Output of a DFT surrogate for possibly hypothetical materials (not calculations):

1. monoclinic ordered KGa0.5Al0.5Se2 (C2/c, #15), point defect Rh_Ga, under the most favorable growth conditions for the defect: ML-r2SCAN+rVV10 with HSE06 band edges (remark: further charges may be stable) formation energy with the Fermi level at midgap 1.32 eV